Output of a DFT surrogate for possibly hypothetical materials:

ML-DFT (r2SCAN) predicts that F6 K1 Te1 Tl1 in P-31c, #163 has a high-frequency dielectric constant ε∞ (r2SCAN) of 2.4.

ML-hybrid DFT (HSE06) predicts that Cd1 Cu2 S2 Se2 Si1 in C2, #5 has an ε∞ of 6.5.

ML-r²SCAN+U+rVV10 and HSE06 predicts that potassium nonachloroditungstate(III) in P6_3/mmc, #194 has an ε∞ of 3.1.

ML-DFT (r2SCAN) gives Al31 Ge16 S16 Sb1 in P2, #3 a high-frequency dielectric constant ε∞ (r2SCAN) of 9.